Within ML-HSE06, Ca5Si2Te2 [Cmce] is found to have an estimated VBM–CBM gap of 1.47 eV. Within ML-r²SCAN, MnFeCo₂ [Imm2, No. 44] is found to have a ħω_p of 5.06 eV.